ML estimates (not first-principles results).

Formula  Space group  Method  Wavelength of the reflectance dip [nm]
Sc2MgTiN  P4/mmm  ML-DFT-r2SCAN  507
Li2Y2AgSn5Pt  P21/m  ML-DFT-r2SCAN  540